# Properties predicted by machine learning for real and hypothetical materials (not first-principles results)

compound	symmetry	system	theory	remark	transition level above valence band (+1/0) [eV]
ZnTiO₃ (zinc metatitanate)	R3̄	Fe_Zn	ML-r²SCAN with HSE06 band edges	further charges may be stable	3.06
BeCd₂Te₃	P4/mnc	Si_Be	ML-r²SCAN+rVV10 with HSE06 band edges	further charges may be stable	0.84
ordered Zr₀.₅Ti₀.₅O₂	I4₁/a	V_Ti	ML-r²SCAN with HSE06 band edges	further charges may be stable	1.67
ordered GeMo₀.₅W₁.₅Se₃S₃	P6̄m2	Mo_Se	ML-r²SCAN with HSE06 band edges	further charges may be stable	0.40
Ca₂SnO₄ (calcium orthostannate)	Cmce	Sb_Sn	ML-r²SCAN with HSE06 band edges	further charges may be stable	4.21
Nb₂O₅ (niobium pentoxide)	C2/m	F_O	ML-HSE06	further charges may be stable	3.50
KFePt₃O₈	Cm	K_Fe	ML-HSE06	further charges may be stable	0.41
Er2Ti2SiO9	C2/m	Ti vacancy	ML-HSE06	further charges may be stable; 4f levels left out	1.45
Li₂TaAsO₆	R3	V_O	ML-r²SCAN with HSE06 band edges	further charges may be stable	3.13
Y₂W₃O₁₂ (yttrium tungstate)	Pbcn	F_O	ML-HSE06	further charges may be stable	4.36
Ba₂OTe	P4/nmm	Sb_Te	ML-DD-RSH-CAM	further charges may be stable	0.99
HgBeSe₂	Pna2₁	Al_Be	ML-DD-RSH-CAM	further charges may be stable	2.28
ZnSe (zinc selenide)	F4̄3m	Al_Zn	ML-r²SCAN with HSE06 band edges	further charges may be stable	2.40
6H-Ba₄Ta₂O₉	P6₃/m	Co_Ta	ML-DD-RSH-CAM	further charges may be stable	1.47
NaLiHf3TiCdO10	P3m1	Na vacancy	ML-r²SCAN with HSE06 band edges	further charges may be stable	0.67
Cu₃PSe₃S	Cm	Cuᵢ	ML-HSE06	further charges may be stable	1.00
Be₄GeC₃N₈	I4̄2d	C_N	ML-r²SCAN with HSE06 band edges	further charges may be stable	0.53
HgBe₄S₅	I4̄	Be_Hg	ML-r²SCAN+rVV10 with HSE06 band edges	further charges may be stable	0.05
C₅H₈N₆O	P1̄	V_O	ML-HSE06	further charges may be stable	0.97
K(ClO₃)₂·H₂O	C2/c	V_H	ML-r²SCAN with HSE06 band edges	further charges may be stable	1.24
MgZrN₂	P3m1	Mg_N	ML-r²SCAN with HSE06 band edges	further charges may be stable	2.62
Ba₅Si₈O₂₁	Cc	Oᵢ	ML-HSE06	further charges may be stable	1.11
La₃CuGeS₇	P6₃	Sb_Ge	ML-HSE06	further charges may be stable	1.66
Cs₂ZnSiO₄	Cmc2₁	Cr_Zn	ML-HSE06	further charges may be stable	3.37